Estimates for ideal, clean interfaces

| crystal | functional | remark | separation work [J/m²] |
|---|---|---|---|
| Pnma BaH2(001)/I4/mmm SrO2(001) | estimated r2SCAN+rVV10 | - | 0.58 |
| Fm-3m HoAs(100)/P4/nmm Bi2OS2(001) | estimated r2SCAN+rVV10 | this method failed a lab check: work of separation | 1.03 |